Machine-learning estimates, not calculations

Calculations on K<sub>2</sub>SnCl<sub>6</sub>(100) [Fm-3m] covered by Pt(100) [Fm-3m] with ML-r2SCAN+rVV10 (remark: this method failed a lab check: work of separation) yield a work of separation (WoS) of 0.45 J m-2.
With ML-r2SCAN+rVV10, we obtain for CoB(210) [Pnma] covered by PaAs<sub>2</sub>(001) [P4/nmm] a work of separation (WoS) of 2.16 J m-2.
With ML-r2SCAN+rVV10, we obtain for OsP<sub>2</sub>(001) [Pnnm] covered by Al(110) [Fm-3m] (remark: this method failed a lab check: work of separation) a work of separation (WoS) of 2.64 J m-2.
With ML-r2SCAN+rVV10, we obtain for BaSb<sub>2</sub>O<sub>6</sub>(10-12) [P-31m] covered by ZrGe<sub>2</sub>(010) [Cmcm] (remark: this method failed a lab check: work of separation) a work of separation (WoS) of 2.23 J m-2.
With ML-r2SCAN+rVV10, we obtain for ZnGa<sub>2</sub>O<sub>4</sub>(111) [Fd-3m] covered by K<sub>2</sub>SO<sub>4</sub>(100) [Pnma] a work of separation (WoS) of 1.42 J m-2.
Calculations on LaGaO<sub>3</sub>(110) [Pnma] covered by Pd<sub>2</sub>Si(11-21) [P-62m] with ML-r2SCAN+rVV10 (remark: this method failed a lab check: work of separation) yield a work of separation (WoS) of 1.17 J m-2.
Calculations on P42/mnm TaO2(101) on P63/mmc Cd(0001) with ML-r2SCAN+rVV10 yield a work of separation (WoS) of 0.79 J m-2.
With ML-r2SCAN+rVV10, we obtain for ScB<sub>2</sub>(10-11) [P6/mmm] covered by Nb(110) [Im-3m] a work of separation (WoS) of 4.01 J m-2.